Machine-learning estimates, not calculations

1. corundum aluminium oxide (R-3c, #167), interstitial Bi diffusion, charge state +3: ML-r2SCAN migration barrier 3.19 eV